{"compound": "tetragonal YSi2(001) on a MoO3(100) substrate", "method": "ML-r2SCAN+rVV10", "remark": "this method failed a lab check", "work of separation [J/m²]": 1.5}
{"compound": "TaB2(10-11) on a cubic PbTiO3(100) substrate", "method": "ML-r2SCAN+rVV10", "remark": "this method failed a lab check", "work of separation [J/m²]": 1.5}
{"compound": "SrPd5(10-10) on a bcc W(111) substrate", "method": "ML-r2SCAN+rVV10", "remark": "this method failed a lab check", "work of separation [J/m²]": 5.0}
{"compound": "Fm-3m Al(111) on Pm-3m LaAlO3(100), fit 3", "method": "ML-r2SCAN+rVV10", "remark": "this method failed a lab check", "work of separation [J/m²]": 1.4}